# ML estimates for possibly hypothetical materials

Within ML-r2SCAN, ScGaO3 (space group P63cm) (at 300 K) is found to have a monoisotopic lattice thermal conductivity of 12.8 W m-1 K-1.
SmHO (space group P4/nmm) (at T = 300 K) was studied in ML-r2SCAN, where its monoisotopic lattice thermal conductivity equals 15.1 W m-1 K-1.
Sr2BN2Br (space group P3) (at 300 K) was studied in ML-r2SCAN, where its monoisotopic lattice thermal conductivity equals 2.41 W m-1 K-1.
Within ML-r2SCAN, CaY2F8 (space group P4/mmm) (at 300 K) is found to have a monoisotopic lattice thermal conductivity of 3.9 W m-1 K-1.